Machine-learning estimates, not calculations

Calculations on a Cr interstitial next to a Cu atom at an interstitial site in α-quartz SiO2 with ML-predicted HSE06 yield a stabilization energy of the pair in Cr_i(+2) + Cu_i(+1) → Cr_i–Cu_i(+3) of -1.53 eV. With ML-estimated HSE06, we obtain for Re in place of one B atom beside Na at a B site in BN (F-43m) a defect-pair binding energy for Na_B(-1) + Re_B(+2) → Na_B–Re_B(+1) of 2.17 eV. Calculations on B at a Si site paired with In replacing a Ge atom in zinc-blende SiGe (an ordered alloy) with ML-predicted HSE06 yield a binding energy (positive if they attract) (between neutral defects) of -0.28 eV. With surrogate HSE06, we obtain for a nearest-neighbor pair of a vacancy on the selenium site and fluorine on the selenium site in 2H-WSe2 (P63/mmc) (remark: shallow levels aren't counted) a transition level above valence band (0/-1) of 1.09 eV. With ML-predicted HSE06, we obtain for a complex of Se on the N sublattice and Li substituting for Al at nearest-neighbour separation in wurtzite AlN (P63mc) a binding energy (positive if they attract) (Li_Al(+1) + Se_N(+1) → Li_Al–Se_N(+2)) of 2.94 eV. Calculations on Pd migration by the interstitial mechanism in ZnSe (F-43m) (zinc-blende, charge 0) with ML-estimated r2SCAN yield a migration enthalpy of 0.46 eV. Calculations on a nearest-neighbor pair of Si on the In site and Ca on the In site in bixbyite In2O3 with estimated HSE06 yield a binding energy when E_F lies at mid-gap of 0.67 eV. With surrogate HSE06, we obtain for Be on C's site next to interstitial Na in diamond (C) (remark: shallow levels aren't counted) an energy of the +1/0 transition above the valence band top of 0.56 eV. Calculations on the nearest-neighbour configuration of Si at a site normally held by O and the Y_Zr substitutional defect in m-ZrO2 with ML-estimated HSE06 yield a binding energy associated with Si_O(-1) + Y_Zr(-1) → Si_O–Y_Zr(-2) of -0.09 eV. With ML-estimated HSE06, we obtain for a complex of tantalum replacing a hafnium atom and an extra, interstitial manganese atom in HfO2 (Pca21) a binding energy (positive if they attract) (Ta_Hf(-1) + Mn_i(-1) → Ta_Hf–Mn_i(-2)) of 0.73 eV. Calculations on lanthanum on the hafnium site beside copper at a hafnium site in Hf0.5Zr0.5O2 in hafnia's polar orthorhombic form, with Hf and Zr in alternate (001) planes with ML-HSE06 yield a binding energy (positive if they attract) (Cu_Hf(-3) + La_Hf(-1) → Cu_Hf–La_Hf(-4)) of -0.1 eV. With ML-predicted HSE06, we obtain for the N_Ge-Pd_Ge complex in Ge-I a complex binding energy for total charge +1 of 1.13 eV. With ML-estimated HSE06, we obtain for one Cu atom in an interstitial position with Y on the Ti sublattice as its nearest neighbour in anatase (TiO2) a binding energy (positive if they attract) (Y_Ti(-1) + Cu_i(+1) → Y_Ti–Cu_i(0)) of 0.11 eV. Calculations on the Be_Ga-Zr_Ga complex in wurtzite GaN with ML-predicted HSE06 yield a binding energy (positive if they attract) (between neutral defects) of 3.39 eV. With estimated HSE06, we obtain for the Al_Si-Cr_i complex in Si2N2O (Cmc21) a binding energy (Fermi level at mid-gap) of 1.13 eV. With surrogate r2SCAN, we obtain for interstitial C diffusion in GaSb (F-43m) (zinc-blende, charge -2) a migration barrier of 0.78 eV.